Surrogate-model predictions

HfO2 (Pca21), As on Hf's site next to C on Hf's site / surrogate HSE06 / binding energy ((As_Hf-C_Hf)[-] from As_Hf[-] + C_Hf[0], positive = bound): 1.2 eV
β-Si3N4, complex formed by an interstitial O atom and a N-site vacancy / ML-estimated HSE06 (remark: shallow levels aren't counted) / transition level ε(2+/+) measured from the VBM: 0.18 eV
α-quartz SiO2, complex formed by a Se-for-O substitution and a S-for-O substitution / ML-HSE06 (remark: shallow levels aren't counted) / transition level ε(2+/+) measured from the VBM: 1.58 eV
2H-MoS2 (P6_3/mmc), complex formed by a F-for-S substitution and a Ba-for-Mo substitution / estimated HSE06 / binding energy ((Ba_Mo-F_S)[+] from Ba_Mo[0] + F_S[+], positive = bound): 1.8 eV
cuprite Cu2O, complex formed by an interstitial Ni atom and a Hf-for-Cu substitution / estimated HSE06 (remark: shallow levels aren't counted) / transition level ε(2+/+) measured from the VBM: 0.2 eV
zinc-blende GaAs (F-43m), Zn on Ga's site next to interstitial vanadium (V, which isn't a vacancy) / ML-estimated HSE06 / binding energy ((Zn_Ga-vanadium_i)[+] from Zn_Ga[-] + vanadium_i[2+], positive = bound): 0.82 eV
InGaZnO4 (P2/m), Cd on In's site next to Zr on Ga's site, an ordered alloy / estimated HSE06 / binding energy ((Cd_In-Zr_Ga)[0] from Cd_In[-] + Zr_Ga[+], positive = bound): 0.43 eV
monoclinic ZrO2 (P21/c), C on Zr's site next to N on O's site / ML-predicted HSE06 / binding energy ((C_Zr-N_O)[5+] from C_Zr[0] + N_O[5+], positive = bound): 3.19 eV
alpha-Al2O3, complex formed by a Ge-for-Al substitution and a Cl-for-O substitution / ML-predicted HSE06 / binding energy ((Cl_O-Ge_Al)[0] from Cl_O[+] + Ge_Al[-], positive = bound): 1.02 eV
4H-SiC, complex formed by a Sc-for-Si substitution and a Sb-for-C substitution / estimated HSE06 / binding energy (neutral defects, positive = bound): 3.31 eV
zinc-blende GaP (F-43m), Ta on Ga's site next to a vacancy of P / surrogate HSE06 / binding energy ((Ta_Ga-V_P)[2-] from Ta_Ga[0] + V_P[2-], positive = bound): 1.91 eV
CdTe (F-43m), Hf migration by the vacancy mechanism, zinc-blende, on Cd's site, paired with a vacancy of Cd, charge -2 / ML-HSE06 / migration barrier: 1.38 eV
ordered Hf0.5Zr0.5O2 (Pc), complex formed by an interstitial Cr atom and a Mg-for-Hf substitution, ordered alloy phase / estimated HSE06 / binding energy ((Mg_Hf-Cr_i)[2+] from Mg_Hf[2-] + Cr_i[4+], positive = bound): 2.74 eV
zinc-blende InP (F-43m), complex formed by an O-for-P substitution and an I-for-P substitution / ML-predicted HSE06 / binding energy ((I_P-O_P)[+] from I_P[0] + O_P[+], positive = bound): 0.64 eV
zinc-blende SiGe (F-43m), Ga on Si's site next to N on Si's site, an ordered alloy / ML-HSE06 (remark: shallow levels aren't counted) / transition level ε(0/-) measured from the VBM: 0.71 eV
orthorhombic YF3 (Pnma), Re hopping between interstitial positions, q = +2 / surrogate r²SCAN / migration barrier: 1.96 eV
cubic Y2O3, complex formed by a Cd-for-Y substitution and a C-for-O substitution / surrogate HSE06 / binding energy ((C_O-Cd_Y)[2-] from C_O[-] + Cd_Y[-], positive = bound): 0.45 eV
wurtzite GaN (P63mc), C on N's site next to La on Ga's site / ML-estimated HSE06 / binding energy ((C_N-La_Ga)[5+] from C_N[3+] + La_Ga[+] + h⁺, positive = bound): 1.63 eV
wurtzite ZnO (P63mc), interstitial H next to interstitial Mn / ML-predicted HSE06 (remark: shallow levels aren't counted) / transition level ε(3+/2+) measured from the VBM: 0.99 eV
rock-salt MgO (Fm-3m), B hopping between interstitial positions, q = +1 / ML-estimated r²SCAN / migration barrier: 2.08 eV
hexagonal La2O3 (P-3m1), complex formed by a C-for-La substitution and a B-for-La substitution / ML-predicted HSE06 (remark: shallow levels aren't counted) / transition level ε(5-/7-) measured from the VBM: 5.1 eV
zinc-blende BAs (F-43m), Hf hopping between interstitial positions, q = 0 / ML-r²SCAN / migration barrier: 2.64 eV
diamond-cubic Ge (Fd-3m), complex formed by substitutional Te and substitutional S / ML-HSE06 / binding energy ((S_Ge-Te_Ge)[2+] from S_Ge[0] + Te_Ge[2+], positive = bound): 1.47 eV
wurtzite BeO (P6_3mc), complex formed by an interstitial F atom and a Li-for-Be substitution / ML-predicted HSE06 / binding energy ((Li_Be-F_i)[+] from Li_Be[0] + F_i[+], positive = bound): 0.98 eV